Formula	Symmetry	Method	Static k value
cerium(IV) oxide (CeO₂)	Fm3̄m	ML-HSE06	27
SrCoHg₆SN₃O₁₃	P6₃mc	ML-r2SCAN and HSE06	10
Li4ScSbO6	C2	ML-r2SCAN+U+rVV10, with HSE06's ε∞	17
PbMgF₆	R3̄	ML-r2SCAN+U and HSE06	5.6
Li₂HfS₃	C2/m	ML-r2SCAN and r2SCAN+rVV10	23
ZrNO₄	P1̄	ML-r2SCAN	11
SrSn4(BiSe4)6	R-3	ML-r2SCAN	27
La₃BeAlS₇	Immm	ML-r2SCAN	20
TmMoO₄	Pbcn	ML-r2SCAN+U and HSE06	21
K2Ca2Ni3F17	R-3	ML-r2SCAN+U	7
Sr₅Tl₄B₆Pb₅O₃₀	R3̄	ML-r2SCAN	17
Ba₂MnIrWO₇	P2₁/m	ML-r2SCAN+U, with HSE06's ε∞	27